Rough figures, taken from calculations and perturbed at random.

With approximate r²SCAN+rVV10 with HSE06 band edges, the hole barrier from the lower sheet into the upper for monolayer SnS stacked on monolayer BiClTe (remark: this method failed a lab check: barrier for holes) is -0.86 eV.
For reference, the approximate r²SCAN+rVV10 with HSE06 band edges hole barrier from the lower sheet into the upper for monolayer W0.75Mo0.25Se2 stacked on monolayer SnSe2 (remark: this method failed a lab check: barrier for holes) is about -1.35 eV.
Entry for monolayer CdPSe3 stacked on monolayer arsenene (remark: this method failed a lab check: barrier for holes): approximate r²SCAN+rVV10 with HSE06 band edges hole barrier from the lower sheet into the upper = 0.38 eV.
Density functional theory with approximate r²SCAN+rVV10 with HSE06 band edges puts the hole barrier from the lower sheet into the upper for monolayer Bi2Se3 stacked on monolayer WS2 (remark: this method failed a lab check: barrier for holes) at about 0.6 eV.
The approximate r²SCAN+rVV10 with HSE06 band edges data give the hole barrier from the lower sheet into the upper for monolayer phosphorene stacked on monolayer MgAl2S4 (remark: this method failed a lab check: barrier for holes) as -0.9 eV.
The hole barrier from the lower sheet into the upper that approximate r²SCAN+rVV10 with HSE06 band edges assigns to monolayer ZrS3 stacked on monolayer HfNBr (remark: this method failed a lab check: barrier for holes) is -0.54 eV.
Q: What is the approximate r²SCAN+rVV10 with HSE06 band edges hole barrier from the lower sheet into the upper for monolayer W0.25Mo0.75Se2 stacked on monolayer WTeS (remark: this method failed a lab check: barrier for holes)? A: -0.42 eV.
Approximate r²SCAN+rVV10 with HSE06 band edges hole barrier from the lower sheet into the upper for monolayer PtSTe stacked on monolayer ZrSSe (remark: unreliable, as it has next to no gap; this method failed a lab check: barrier for holes): -0.69 eV.
If you need the hole barrier from the lower sheet into the upper for CaFI on MoTe2 (remark: this method failed a lab check: barrier for holes), approximate r²SCAN+rVV10 with HSE06 band edges gives about 1.98 eV.
